Machine-learning estimates (not first-principles results)

1. BaY2Mg2C3 (I4/mmm), (110) facet: ML-r²SCAN work function φ 2.7 eV
2. LaZnF5 (C2/c): ML-HSE06 predicted band gap 7.6 eV
3. HgAuGaSe2S2 (C2), (110) surface: ML-r²SCAN ionization potential 5.9 eV
4. CoAu2Te5 (P-6m2): ML-r²SCAN shear modulus μ 17 GPa
5. CuFe2AsS2 (I-4m2), antisite As on the S sublattice: ML-HSE06 (remark: further charges may be stable) (0/−) level relative to the valence band maximum 0.5 eV
6. Y2PtN2 (R-3), (0001) surface: ML-r²SCAN+rVV10 surface energy 1.6 J m-2
7. Cd(0001) on WB(112) (α-MoB structure): ML-r²SCAN+rVV10 (remark: this method failed a lab check) ideal work of separation 1.7 J m-2
8. Tm6WO12 (R-3), temp. 300 K: ML-r²SCAN k_L (no isotope scattering) 4 W/(m K)
9. Nb4N5/α-Ga2O3(0001) contact: ML-r²SCAN with HSE06 band edges (remark: this method failed a lab check) Schottky barrier Φ_n 0.7 eV
10. Fm-3m Ca(100) on Fd-3m MgRh2O4(100): ML-r²SCAN+rVV10 with HSE06 band edges (remark: this method failed a lab check) Schottky barrier Φ_n 1.5 eV
11. Mg2MoO5 (Pnma), (211) facet, from the bulk band edges: ML-r²SCAN ionization potential 7.7 eV
12. amorphous SiO2/HfO2 with a mixed-oxide dipole layer (75% Tb, 25% Ta): ML-r²SCAN (remark: a learned potential made the glass; this method failed a lab check; the HfO2 is largely crystalline) threshold-voltage change (ΔV_TH) -0.29 V
13. Zr8H12N2O3 (P-1): ML-HSE06 predicted band gap 0.0 eV
14. Fe44Nb7As18Te31 glass: ML-r²SCAN with HSE06's shift (remark: a learned potential made the glass; this method failed a lab check) predicted Tauc band gap 1.6 eV
15. PtCe9O20 (Cmmm): ML-HSE06 predicted band gap 2.8 eV
16. NbZn3 on AlGaN2(10-10): ML-r²SCAN with HSE06 band edges (remark: this method failed a lab check) Schottky barrier Φ_n 1.9 eV
17. Y7Sc4ReN12 (P3m1), (11-20) surface: ML-RPBE DFT (RPBE) adsorption energy for C* 2.4 eV
18. junction between KSb0.75Ta0.25O3 and BiSc0.75Al0.25O3, pseudomorphic on SrHfO3(001): an ML model of a dielectric-dependent hybrid+SOC (remark: this method failed a lab check) valence band offset E_v(KTa0.25Sb0.75O3) − E_v(BiAl0.25Sc0.75O3) -1.0 eV
19. C8H30N4O24As2 (P-1): ML-HSE06 predicted band gap 5.4 eV
20. Sc6PtZn5 (Cmmm): ML-r²SCAN shear modulus μ 50 GPa
21. Zr3Au4Sn4 (I-42m): ML-r²SCAN effective mass (holes) 0.7 mₑ
22. NaTlSrF6 (P-31c): ML-r²SCAN m_e* 0.9 mₑ
23. VNi4Pt4 (I4/mmm): ML-r²SCAN shear modulus μ 101 GPa
24. NbYO4 (I212121): ML-r²SCAN+U, with HSE06's ε∞ static ε_r 20